1. amorphous Sr0.6Y0.35Sc0.05O1.2: ML-HSE (remark: a learned potential made the glass) estimated Eg including tail states 4.14 eV
2. amorphous Ge0.29As0.14Se0.57: ML-HSE (remark: a learned potential made the glass) estimated band gap Eg excluding band-tail states 2.07 eV
3. amorphous Ge0.34As0.05Sb0.09Se0.52: ML-r²SCAN+D3 (remark: a learned potential made the glass) estimated band gap Eg excluding band-tail states 1.47 eV
4. amorphous Al54As36Ta10 oxynitride with 30% N: ML-r²SCAN (remark: a learned potential made the glass) estimated Eg including tail states 2.78 eV
5. amorphous Al0.24Ge0.4Se0.3S0.06: ML-HSE (remark: a learned potential made the glass) estimated band gap Eg excluding band-tail states 2.11 eV
6. amorphous As0.28Te0.27Se0.45: ML-r²SCAN+D3 (remark: a learned potential made the glass) estimated band gap Eg excluding band-tail states 1.30 eV
7. amorphous Si71Mg29 oxynitride with 14% N: ML-r²SCAN (remark: a learned potential made the glass) estimated Eg including tail states 3.71 eV
8. amorphous SiO2–La2O3–Al2O3 (85.1 mol% SiO2, 9.2 mol% La2O3, 5.7 mol% Al2O3): ML-r²SCAN (remark: a learned potential made the glass) estimated Eg including tail states 4.45 eV